Rough figures, taken from calculations and perturbed at random

A H–Sr defect pair (H_i–Sr_Hf) in monoclinic HfO2 (space group P21/c) was studied in approximate HSE06, where its E_bind (positive = bound) for (Sr_Hf-H_i)⁻³ formed from Sr_Hf⁻² + H_i⁻¹ equals 0 eV.